Estimates, from a fitted model

For each compound: ML-estimated formation enthalpy [eV/atom]; ML-estimated θ_D [K]; ML-estimated Young modulus [GPa]; ML-estimated modulus of compression [GPa]
Gd₁₂SiTe₂O₂₆ -3.36 404 169 152
PdCl₄ -0.41 166 20.5 15.7
Si₂Hf₀.₁Nb₀.₉ -0.56 655 348 187
KAu -0.26 147 24.8 20.3
Ta₄Ge₃O₁₆ -2.62 448 193 140
GaAs0.99N0.01 -0.40 343 112 74
Ir₀.₅Sn₀.₅O₂ -1.37 463 243 244
MnCu3 0.00 337 134 114